Estimates, from a fitted model

For each compound: ML-estimated room-temperature thermal conductivity [W/(m K)]; ML-estimated volume per atom [Å³]; ML-estimated formation enthalpy [eV per atom]
Li0.69Ag0.31InSe2 is 1.5 25.8 -0.80
BeN$_{0.01}$O$_{0.99}$ is 220 6.94 -3.16
YTlSe$_2$ is 1.2 28.5 -1.53
SrY$_3$Co$_5$B$_2$O$_{16}$ is 3.5 10.24 -2.48
KTmO$_2$ is 5.5 15.56 -3.14
CrGeS$_3$ is 3.6 19.46 -0.69
AgSe is 2.3 22.7 -0.10
Nd$_2$S$_7$Si$_2$ (P4$_1$) is 0.9 22.6 -1.59
Na2In4S7 is 1.6 22.6 -0.93
Ho$_{1.97}$Ni$_{0.03}$O$_3$ is 7.5 14.72 -3.89
CsBiTe$_2$ is 0.57 40.3 -0.63
Ca$_3$SnTe is 1.2 32.1 -1.14
Br$_3$C is 1.5 28.8 0.00
H$_4$K$_2$MgO$_{10}$W$_2$ is 1.3 12.85 -1.98
Ta$_2$SnS$_6$ is 2.3 21.3 -0.91
YAgBi is 1.4 25.2 -0.60